compound  space group  theory  remark  result
PdPt₃Au  C2/m, no. 12  ML-r²SCAN  -  ρ(300 K) 20.2 μΩ cm
CoAl (110) bonded to YAlO₃ (100)  -  ML-r²SCAN+rVV10  this method failed a lab check  interface separation energy 1.50 J m-2
GaAs/In0.0625Al0.75Ga0.1875Sb on Al0.625Ga0.375As(001)  -  ML-HSE06 + spin-orbit coupling  this method failed a lab check  VBO (GaAs relative to In₀.₀₆₂₅Al₀.₇₅Ga₀.₁₈₇₅Sb) -0.83 eV
Ca₆Ga₂H(010)  P2₁/c, no. 14  ML-r²SCAN  -  γ_surf 0.62 J m-2